Neural-network predictions for known or invented materials (not first-principles results):

ML-r²SCAN gives Mg on InAs(110) an interfacial energy γ of -0.5 J m⁻².

ML-r²SCAN predicts that WSi2 on Cd2SeTe(110) has an interfacial energy γ of 2.0 J m⁻².

ML-r²SCAN predicts that the SrVO3/Ga2AsP(110) interface has an interfacial energy γ of -0.2 J m⁻².

ML-r²SCAN predicts that the ScH2/GaAs(100) interface has an interfacial energy γ of 0.1 J m⁻².

ML-r²SCAN predicts that the PdSb2/GaAs(100) interface has an interfacial energy γ of 0.9 J m⁻².

ML-r²SCAN predicts that the TaB/InGaAs2(001) interface has an interfacial energy γ of 1.9 J m⁻².

ML-r²SCAN gives the Pd2Ge/c-BN(110) interface an interfacial energy γ of 4.1 J m⁻².

ML-r²SCAN predicts that Hf2Au on AlP(110) has an interfacial energy γ of 0.6 J m⁻².

ML-r²SCAN gives the ErGa3/AlGaN2(10-10) interface an interfacial energy γ of 0.8 J m⁻².

ML-r²SCAN gives the TaPd2/GaSb(100) interface an interfacial energy γ of 0.4 J m⁻².

ML-r²SCAN gives the PdTe/O-terminated diamond(111) interface an interfacial energy γ of -1.5 J m⁻².

ML-r²SCAN gives the Mg3La/BAs(001) interface an interfacial energy γ of -0.7 J m⁻².

ML-r²SCAN predicts that the Lu/AlAs(110) interface has an interfacial energy γ of -1.9 J m⁻².

ML-r²SCAN predicts that the VPt2/ZnS(001) interface has an interfacial energy γ of 1.5 J m⁻².

ML-r²SCAN gives the VIr3/BeTe(001) interface an interfacial energy γ of 1.5 J m⁻².

ML-r²SCAN predicts that the Pd2As/β-Ga2O3(001) interface has an interfacial energy γ of 1.6 J m⁻².

ML-r²SCAN predicts that the PtSn/Si(100) interface, with interfacial B has an interfacial energy γ of 0.7 J m⁻².

ML-r²SCAN gives the MgGa2/Ge(110) interface an interfacial energy γ of 0.6 J m⁻².

ML-r²SCAN gives the NbIr/InP(100) interface an interfacial energy γ of 0.5 J m⁻².

ML-r²SCAN gives the AuGa/AlGaSb2(001) interface an interfacial energy γ of 0.5 J m⁻².

ML-r²SCAN gives the TiPt8/3C-SiC(100) interface an interfacial energy γ of 0.3 J m⁻².

ML-r²SCAN gives the Ni3Si/CdZnTe2(001) interface an interfacial energy γ of 1.4 J m⁻².

ML-r²SCAN predicts that the YRh5/InGaAs2(110) interface has an interfacial energy γ of -0.7 J m⁻².

ML-r²SCAN gives CrB2 on H-terminated diamond(111) an interfacial energy γ of 1.8 J m⁻².

ML-r²SCAN gives the YSn3/Ge(111) interface an interfacial energy γ of 0.1 J m⁻².

ML-r²SCAN predicts that the V2C/Si(100) interface, with interfacial Hf has an interfacial energy γ of 1.1 J m⁻².

ML-r²SCAN predicts that the RhIn/diamond(111) interface has an interfacial energy γ of 3.9 J m⁻².

ML-r²SCAN predicts that the PdGa5/GaAs(100) interface has an interfacial energy γ of 0.6 J m⁻².

ML-r²SCAN gives Pt5Ga3 on 3C-SiC(110) an interfacial energy γ of 1.0 J m⁻².

ML-r²SCAN predicts that MoIr3 on 6H-SiC(0001) has an interfacial energy γ of 0.8 J m⁻².

ML-r²SCAN gives Mg5Ga2 on diamond(001) an interfacial energy γ of 3.9 J m⁻².

ML-r²SCAN gives the ZrRu2/6H-SiC(0001) interface an interfacial energy γ of 0.9 J m⁻².